Estimates, from a fitted model

Columns: ML-estimated thermal conductivity [W/(cm K)]; ML-estimated modulus of rigidity [GPa]; ML-estimated Young's modulus [gigapascals]; ML-estimated bulk modulus [GPa]
SmMnAsS, 0.029, 31.1, 79, 59
SrLu2ZnO5, 0.021, 72, 180, 142
MgGeO2, 0.058, 42.1, 107, 74
Rb0.95Ag0.05NaPrTaO5, 0.013, 40.0, 99, 80
Mn0.97Fe0.018Al0.002Mg0.005CO3, 0.046, 47.0, 115, 112
TmPdP, 0.030, 60, 155, 130
RbAu3H2O5F2, 0.017, 14.2, 36.9, 35.5
HfSb, 0.13, 55, 141, 103
In0.9Ga0.1CuSe2, 0.038, 22.5, 60, 57
ZrNi5As3, 0.027, 65, 176, 166
Zr2Ba3Ca2Ag2S10, 0.009, 29.1, 72, 56
AsPtMg, 0.11, 33.1, 92, 117
CuBiOCl2, 0.0079, 21.3, 54, 51
LiAg9Se5, 0.0026, 13.5, 35.7, 56
Cr2Zr3H6O12, 0.025, 71, 179, 124
YMnSe3, 0.014, 26.6, 66, 59